Formula, Symmetry, System, Theory, Remark, Result
Cd2PoTe, P-4m2, -, ML-r2SCAN+rVV10, -, effective mass of a hole (m*h) 0.5 mₑ
Heusler YPd2Sn, -, (1 1 0) slab, ML-RPBE, -, H adsorption energy (RPBE) -0.4 eV
CuRhF6, R-3, "Cu and Rh on each other's sites, charge: 0", ML-DFT (r2SCAN), -, antisite pair formation energy (nearby sites) 1.0 eV
ZrO2 with a SnZr overlayer, -, -, ML-DFT (r2SCAN), a learned potential made the glass; this method failed a lab check, effective workfunction Φ_eff 3.8 eV
F-43m BeSe(110) contacted by P-6m2 LiPd(10-10), -, -, ML-r2SCAN+rVV10 with HSE06 band edges, this method failed a lab check, Ec − EF at the interface 1.6 eV
Pr3Tb3V2Br6, Fmmm, -, ML-r2SCAN+rVV10, -, shear modulus of elasticity 21 GPa
P21/c As2Se3(010)/Cmcm InVO4(010) interface, -, -, ML-r2SCAN+rVV10 with HSE06 band edges, -, valence band offset Ev(As2Se3) − Ev(InVO4) 3.1 eV
Ca2Si5N8, Pmn21, nitrogen self-interstitial, ML-r2SCAN with HSE06 band edges, further charges may be stable, trap level Et − Ev (-/0) 2.3 eV
Sn(SO4)2 (stannic sulfate), C2/m, -, ML-r2SCAN+rVV10, without LO-TO splitting, top zone-centre optical mode 1364 cm-1
Pt3GeBi5, P31m, -, ML-r2SCAN+rVV10, -, shear modulus of elasticity 21 GPa
CdGaFeBr4Cl4, C2/c, -, ML-r2SCAN+rVV10, -, electron band mass 28 mₑ
Al alloyed with Mo (T = 450 K), -, -, ML-DFT (r2SCAN), -, Gibbs free energy of grain boundary segregation -0.4 eV